# ML estimates for known or invented materials

Calculations on non-crystalline Ti0.42La0.39Hf0.19O1.805 with ML-r2SCAN with HSE06's shift (remark: a learned potential made the glass; this method failed a lab check) yield an estimated optical band gap Eg from the Tauc plot of 4.50 eV.